Estimates, from a fitted model

Columns: ML-estimated volume per atom [Å³ per atom]; ML-estimated formation enthalpy [eV/atom]
Nd2Fe4NiO10 = 11.57, -2.32
RbBe2As3O10 = 13.65, -1.98
N₂Si₂Y = 13.62, -1.08
AgF₇P = 14.22, -2.23
Br₂Ca₆H₂N₂S = 19.29, -1.50
MnPS = 15.31, -0.65
BFe₂O₁₂Ta₃ = 11.23, -2.65
AsF₈H₄LaO₈P₄ = 14.08, -2.34
CuAlH₃C₆F₅ = 11.69, -1.02
Fe₃KO₈ = 13.09, -1.31
InNi₂Y = 17.39, -0.44
C₂CaN₄Zn = 13.50, -0.50
Br₆DyNa₃ = 30.6, -1.97
InMg₂N₄P = 11.88, -0.89
O₅SeZr = 14.85, -2.05
Gd₀.₂O₇TaY₂.₈ [C222₁] = 13.31, -3.75
Cs₂EuSe₅Si = 32.6, -1.37
F₃Fe₂K₃O₈P₂ = 14.09, -2.50
Cs₂F₆Ru = 19.22, -2.56
GdMo₂S₂ = 18.41, -1.10
Li3Fe2P3S12 = 21.2, -0.74
Ce0.8Nd1.2SiTeO4 = 16.44, -3.23
Hf5In4Co2 = 19.46, -0.39
Li₃Mn₃O₁₆V₄ = 11.22, -2.35